Cs4FeRuO6 in P2/c
functional: ML-r²SCAN+U
modulus of rigidity: 16 GPa

AsCu2 in P-31m
functional: ML-r²SCAN+rVV10
predicted band gap: 0.0 eV

Al7O3N5 in R3m
functional: ML-HSE
ε_inf: 3.6

TiPt3/Si(111) stack
functional: ML-r²SCAN
interfacial energy: 0.0 J m⁻²

BiTeO4F in C2/m
functional: ML-r²SCAN
effective mass of a hole (m*h): 1.8 m_e

Hf5BaSb3 in P63/mcm
functional: ML-r²SCAN
electrical resistivity at 300 K: 79 micro-ohm cm

TiN(001)/YPO4(100) stack
functional: ML-r²SCAN+rVV10
remark: this method failed a lab check
interface separation energy: 0.8 J m⁻²

PtMn(110) slab in Pm-3m
functional: ML-r²SCAN
work function Φ: 4.7 eV